Estimates, from a fitted model

Columns: ML-estimated unit-cell parameter c [Å]; ML-estimated mean atomic volume [Å³/atom]
NaAlIF3 (#121) 10.76 19.68
BaLaO3 (#167) 16.82 18.02
AlCsH6Mg (P321) 7.63 14.33
Gd2Ti3MgO10 (#139) 15.03 11.60
K2Li4SeO6 (#164) 8.18 12.89
V4CoS8 (P63/mmc) 9.79 16.22
Ti2RhSe2 (R-3m) 18.36 17.35
CaSnF6 (#148) 15.21 16.78
PtScSi (#129) 5.81 16.34
Hf2Pd5 (#127) 8.66 16.06
Cs3DyGe2O7 (#193) 12.27 19.52
Gd0.18Er0.82VO4 (#141) 6.32 13.32
Zr2Rh3C4 (#186) 9.84 12.03
Ge0.9Si0.1S2 (#152) 10.44 23.6
W0.67Ta0.33 (P6/mmm) 5.17 16.73
Pr0.882Sm0.098Sb0.81Te1.21 (#129) 12.36 30.0
SeO (#194) 5.34 18.59
As2Co1.78Ni0.22Sr (#139) 12.02 18.39
Sc2B2PRh5 (#127) 2.939 12.89
CaGeBi2 (#139) 9.97 28.6
Y0.1Lu0.9MnO3 (#185) 11.83 12.21
Cs2Pd(FBr2)2 (#139) 10.20 30.3
LaRu1.6Ir0.2As2 (#139) 10.86 18.86
KEuSe2 (#166) 20.08 29.6
Bi0.62Sb1.38Te3 (R-3m) 36.84 32.4
Zr2Al0.2Cu0.8N (#194) 12.74 15.35
Sc3VO4O3 (#160) 9.72 12.07
CaB2 (#141) 6.11 12.76
SrBa0.16Cu1.84B2O6 (#140) 8.08 12.32
ZrPd2Si2 (#139) 9.79 15.44
TbNiAsO (#129) 8.51 15.47
Na5Pd2I4Br5 (#140) 8.21 31.9